Task: estimate the ML-r2SCAN+rVV10 result for C18H4F4N4S4 [No. 2].
Answer: electron band mass 4 m_e

Q: What does ML-r2SCAN+rVV10 give for SrPbS2 [No. 129]?
A: The electron band mass is 0.22 m_e.

Task: estimate the ML-r2SCAN+rVV10 result for LaY3Te6 [No. 11].
Answer: electron band mass 0.6 m_e

Task: estimate the ML-r2SCAN+rVV10 result for NaAsF4 [P21/c].
Answer: electron band mass 2.3 m_e

Q: What does ML-r²SCAN give for TlGeF5 [No. 44]?
A: The electron band mass is 0.9 m_e.

Q: What does ML-r2SCAN+U+rVV10 give for MnPaCl6 [No. 162]?
A: The electron band mass is 9 m_e.

Task: estimate the ML-r2SCAN+U result for K2CdSi3O8 [No. 1].
Answer: electron band mass 0.5 m_e

Q: What does ML-r2SCAN+rVV10 give for Na2Cd12S15 [P1]?
A: The electron band mass is 0.4 m_e.

Q: What does ML-r²SCAN give for Zn4Se3SO12 [No. 58]?
A: The electron band mass is 0.7 m_e.

Task: estimate the ML-r2SCAN+rVV10 result for GeTeSe4 [No. 8].
Answer: electron band mass 0.3 m_e

Task: estimate the ML-r²SCAN result for Ca5NbZnCoN7 [No. 31].
Answer: electron band mass 6 m_e

Q: What does ML-r²SCAN give for AgCrZrS4 [No. 3]?
A: The electron band mass is 1.1 m_e.

Q: What does ML-r²SCAN give for LaMoO4Cl (lanthanum chloromolybdate) [No. 14]?
A: The electron band mass is 4 m_e.

Task: estimate the ML-r2SCAN+rVV10 result for LiMgAlSe3 [No. 4].
Answer: electron band mass 0.3 m_e

Q: What does ML-r²SCAN give for Li3OBr [Pm-3m]?
A: The electron band mass is 0.4 m_e.

Q: What does ML-r²SCAN give for Dy4Sn3O12 [No. 2]?
A: The electron band mass is 0.4 m_e.